Estimates, from a fitted model

Columns: ML-estimated band gap [eV]; ML-estimated highest phonon frequency [cm⁻¹]
tetragonal Ti0.72Ge0.28O2 (P42/mnm) is 3.1 841
orthorhombic CsPb0.2Sn0.8I3 (Pnma) is 1.3 120
CaZrO0.9S2.1 is 2.6 570
AlP0.91As0.09 is 2.3 459
K3Nb2AsSe14 is 1.4 334
Ga4S5 is 2.8 404
TiO1.9N0.1 is 2.9 857
Sr2MnTe3 is 2.0 178